Estimates for ideal, clean interfaces

Fm-3m ErAs(100) on I4/mmm ZrAl3(001) by ML-estimated r2SCAN+rVV10 => ideal work of separation (W_sep) 2 J m-2
cubic NaBr(100)/cubic GaN(100) by ML-estimated r2SCAN+rVV10 => ideal work of separation (W_sep) 0.6 J m-2
anti-ThCr2Si2-type Gd2BiO2(101)/orthorhombic InS(010) by ML-estimated r2SCAN+rVV10 (remark: this method failed a lab check: work of separation) => ideal work of separation (W_sep) 1.5 J m-2
CsCl-type NdCd(111)/TiSi2(001) [Fddd] by ML-estimated r2SCAN+rVV10 => ideal work of separation (W_sep) 2.4 J m-2